A fitted model's guesses for possibly hypothetical materials (not simulated directly).

With ML-r²SCAN+rVV10, we obtain for C$_{24}$H$_{10}$N$_2$Na$_2$O$_{18}$Zn$_4$ (C2/m) a universal anisotropic index of 6.0. With ML-DFT-r2SCAN, we obtain for CaMg$_8$Cu$_4$ (I4/mmm) a universal anisotropic index of 0.95. Calculations on TiCo3Zn2 (Cmmm) with ML-DFT-r2SCAN yield a universal anisotropic index of 0.74. Calculations on Pd$_4$Ru$_2$Mn (C2/m) with ML-DFT-r2SCAN yield a universal anisotropic index of 0.89. With ML-r²SCAN+rVV10, we obtain for InGa$_2$P$_3$ (Imm2) a universal anisotropic index of 0.59. With ML-DFT-r2SCAN, we obtain for Mg2Hf3Ag2 (Cmmm) a universal anisotropic index of 1.76. With ML-DFT-r2SCAN, we obtain for Pd$_2$InTe (Fm$\bar{3}$m) a universal anisotropic index of 1.69. Calculations on HfNiAl$_3$ (Pnma) with ML-DFT-r2SCAN yield a universal anisotropic index of 0.31.